# Predictions of a model fitted to DFT for known or invented materials (not simulated directly)

ML-r2SCAN on a learned potential's paths run on wolframite-type zinc molybdenum oxide, Zn vacancy diffusion, ion charge: 2, path: the easiest finished: diffusion barrier = 1.24 eV
ML-r²SCAN run on TlWVO6 (Ima2, No. 46) finished: effective mass of holes = 3.8 m_0
ML-r2SCAN+rVV10 run on amorphous Si82B15Zr3 oxide (remark: a learned potential made the glass) finished: Young's modulus E = 57 GPa
ML-r2SCAN with HSE06 band edges run on BaSi2O5 (Pnma), Au on Si's site (remark: further charges may be stable) finished: (+/0) charge transition level above the VBM = 1.42 eV